{"formula": "orthorhombic AgCa3Ge3", "sg": "Cmcm", "xc": "ML-r2SCAN", "Drude plasma energy ħΩ_p [eV]": 2.49}
{"formula": "triclinic Ca4Cr6Ir3Ni2O8Sb", "sg": "P1", "xc": "ML-r2SCAN", "Drude plasma energy ħΩ_p [eV]": 1.53}